Within ML-r²SCAN+rVV10 with HSE06 band edges, Sn(100)/rock salt-structured KCl(110) is found to have a Schottky barrier Φ$_n$ of 2.9 eV.